Provenance: each value below was estimated by a machine-learned model emulating the named method, and none was calculated or measured. Some random noise has been added.

Applied to an extra C atom between lattice sites at an interface site in the CoSi/Ge(111) stack (remark: an idealized interface), ML-predicted r2SCAN gives the segregation energy (minimum dopant energy over interface sites minus its energy within the semiconductor) as -1.5 eV.
The predicted segregation energy per atom (most stable interface position minus a position inside the semiconductor) for an interface between Zr0.7La0.3O1.85 and Si(001) containing substitutional Ga (remark: an idealized interface; a learned potential made the glass), using ML-predicted r2SCAN, is 0.1 eV.
Based on ML-predicted r2SCAN, the interface segregation energy (referenced to the dopant inside the semiconductor, negative if the best interface site attracts it) for one Se atom in place of a host Si atom at the interface between YCu2 (relaxed from COD 2310298) and Si(111) (remark: an idealized interface) is estimated at about -2.6 eV.
Note that the ML-predicted r2SCAN segregation energy (final minus initial energy as the dopant leaves the semiconductor interior for the best interface site) for an interstitial Cu atom at the SiGe(001) face beneath a layer of Y2O3 (remark: an idealized interface; a learned potential made the glass) is about -0.57 eV.
With the ML-predicted r2SCAN functional, the dopant segregation energy for an interface between Ca and Si(111) containing Sc at an interstitial site (remark: an idealized interface) works out to -1.47 eV.
Method: ML-predicted r2SCAN; property: segregation energy (best interface site versus semiconductor bulk, negative values favour pile-up); structure: ZrVSi on Si(001) with the Ge-on-Si substitution at the interface (remark: an idealized interface); value: 0.0 eV.
The ML-predicted r2SCAN result for the dopant segregation energy of an interstitial Mn atom at the interface of Si(111) with an overlayer of Bi (arsenic type) (remark: an idealized interface) is about -0.52 eV.
If you need the segregation energy (energy change on moving the dopant from inside the semiconductor to its most stable interface site) for a single W interstitial at the boundary between Ge(110) and a film of TaSi2 (CrSi2 type) (remark: an idealized interface), ML-predicted r2SCAN gives about -3.6 eV.
With ML-predicted r2SCAN, the interfacial segregation energy for C at a site normally held by Ge placed at the Y-on-Ge(111) interface (remark: an idealized interface) is about -1.15 eV.
The ML-predicted r2SCAN value of the bulk-to-interface transfer energy (dopant energy at the best interface site minus that in the semiconductor) for Ru at an interstitial site in the interfacial region of VRh/Ge(001) (remark: an idealized interface) is about -1.7 eV.
The ML-predicted r2SCAN result for the bulk-to-interface segregation energy of interstitial B at the Mg/Si(111) interface (remark: an idealized interface) is -3.9 eV.
Note that the ML-predicted r2SCAN segregation energy per dopant atom for Be occupying one Ge site at the interface of YSi on Ge(110) (remark: an idealized interface) is -1.1 eV.
ML-predicted r2SCAN dopant segregation energy for ScIr on Si(111) with the Zn-on-Si substitution at the interface (remark: an idealized interface): -2.1 eV.
In the ML-predicted r2SCAN description of one H atom in an interstitial position at the interface that Si(001) forms with Pt5Ga3 (relaxed from COD 1523253) (remark: an idealized interface), the segregation energy (negative when the best interface site is more stable than a site inside the semiconductor) is -0.64 eV.
The ML-predicted r2SCAN value of the bulk-to-interface transfer energy (dopant energy at the best interface site minus that in the semiconductor) for B at a site normally held by Ge at the plane of contact between WSi2 (MoSi2 type) and Ge(110) (remark: an idealized interface) is about 0.1 eV.
Property: interface segregation energy (lowest-energy interface site minus semiconductor bulk site); system: a single C atom replacing Si at the boundary between SiGe(001) and a film of Li (remark: an idealized interface); ML-predicted r2SCAN value: about -0.75 eV.
Our ML-predicted r2SCAN estimate of the segregation energy (dopant energy at the best interface site minus that inside the semiconductor) for SrGe on Si(110) with the S interstitial at the interface (remark: an idealized interface) is -4.8 eV.
Question: For an extra Pd atom between lattice sites at the plane of contact between HfSi and SiGe(110) (remark: an idealized interface), what is the segregation energy per dopant atom in ML-predicted r2SCAN? Answer: -2.2 eV.
